Q: What does an ML model of a dielectric-dependent hybrid+SOC give for β-Al1.25In0.5Ga0.25O3/β-Al1.25In0.25Ga0.5O3 on β-Al1.5In0.5O3(010) (remark: this method failed a lab check)?
A: The VBO (β-Al1.25In0.5Ga0.25O3 − β-Al1.25In0.25Ga0.5O3) is 0.0 eV.

Q: What does an ML model of a dielectric-dependent hybrid+SOC give for the junction between PbTi0.25Sn0.75O3 and BaTi0.25Hf0.75O3, coherently strained to (001)-oriented LaScO3 (remark: this method failed a lab check)?
A: The VBO (PbSn0.75Ti0.25O3 − BaHf0.75Ti0.25O3) is 0.8 eV.

Task: estimate the ML model of a dielectric-dependent hybrid+SOC result for NaSbO3/CaTiO3 on PbTiO3(001) (remark: this method failed a lab check).
Answer: VBO (NaSbO3 − CaTiO3) -0.8 eV

Task: estimate the ML model of a dielectric-dependent hybrid+SOC result for the junction between LaInO3 and KNbO3, coherently strained to (001)-oriented NdScO3 (remark: this method failed a lab check).
Answer: VBO (LaInO3 − KNbO3) 0.0 eV

Q: What does an ML model of a dielectric-dependent hybrid+SOC give for the junction between Bi0.5Y0.5ScO3 and PbTiO3, coherently strained to (001)-oriented SrTiO3 (remark: this method failed a lab check)?
A: The VBO (Y0.5Bi0.5ScO3 − PbTiO3) is -0.1 eV.

Task: estimate the ML model of a dielectric-dependent hybrid+SOC result for the junction between β-Al0.5In0.25Ga1.25O3 and β-Ga0.5Al1.5O3, coherently strained to (001)-oriented β-Ga2O3 (remark: this method failed a lab check).
Answer: VBO (β-Al0.5In0.25Ga1.25O3 − β-Al1.5Ga0.5O3) 0.3 eV

Task: estimate the ML model of a dielectric-dependent hybrid+SOC result for BaSnO3/KTa0.75Nb0.25O3 on SrTiO3(001) (remark: this method failed a lab check).
Answer: VBO (BaSnO3 − KTa0.75Nb0.25O3) -0.3 eV

Q: What does an ML model of a dielectric-dependent hybrid+SOC give for the junction between Pb0.5Ba0.5TiO3 and KTaO3, coherently strained to (001)-oriented K0.5Na0.5NbO3 (remark: this method failed a lab check)?
A: The VBO (Ba0.5Pb0.5TiO3 − KTaO3) is 1.1 eV.

Q: What does an ML model of a dielectric-dependent hybrid+SOC give for SrZr0.75Sn0.25O3/LaScO3 on Ba0.5Pb0.5SnO3(001) (remark: this method failed a lab check)?
A: The VBO (SrZr0.75Sn0.25O3 − LaScO3) is -0.6 eV.

Task: estimate the ML model of a dielectric-dependent hybrid+SOC result for the junction between AgSbO3 and CaSnO3, coherently strained to (001)-oriented NdScO3 (remark: this method failed a lab check).
Answer: VBO (AgSbO3 − CaSnO3) 1.4 eV

Q: What does an ML model of a dielectric-dependent hybrid+SOC give for the junction between β-Ga1.5In0.5O3 and β-Ga2O3, coherently strained to (−201)-oriented β-Al1.5Ga0.5O3 (remark: this method failed a lab check)?
A: The VBO (β-In0.5Ga1.5O3 − β-Ga2O3) is 0.4 eV.

Q: What does an ML model of a dielectric-dependent hybrid+SOC give for KNbO3/Ba0.5Pb0.5Hf0.75Ti0.25O3 on SrTiO3(001) (remark: this method failed a lab check)?
A: The VBO (KNbO3 − Ba0.5Pb0.5Hf0.75Ti0.25O3) is -0.8 eV.

Task: estimate the ML model of a dielectric-dependent hybrid+SOC result for the junction between β-In0.5Al0.5GaO3 and β-In0.25Al0.75GaO3, coherently strained to (010)-oriented β-Al1.25Ga0.75O3 (remark: this method failed a lab check).
Answer: VBO (β-Al0.5In0.5GaO3 − β-Al0.75In0.25GaO3) 0.2 eV

Task: estimate the ML model of a dielectric-dependent hybrid+SOC result for the junction between SrZrO3 and Pb0.5Ba0.5ZrO3, coherently strained to (001)-oriented NaTaO3 (remark: this method failed a lab check).
Answer: VBO (SrZrO3 − Ba0.5Pb0.5ZrO3) -1.1 eV

Q: What does an ML model of a dielectric-dependent hybrid+SOC give for the junction between Sr0.5Ca0.5Zr0.75Hf0.25O3 and LaScO3, coherently strained to (001)-oriented NaSbSe3 (remark: this method failed a lab check)?
A: The VBO (Sr0.5Ca0.5Zr0.75Hf0.25O3 − LaScO3) is -0.6 eV.

Q: What does an ML model of a dielectric-dependent hybrid+SOC give for the junction between β-Al0.5In0.25Ga1.25O3 and β-In0.5Al0.5GaO3, coherently strained to (−201)-oriented β-AlIn0.25Ga0.75O3 (remark: this method failed a lab check)?
A: The VBO (β-Al0.5In0.25Ga1.25O3 − β-Al0.5In0.5GaO3) is -0.3 eV.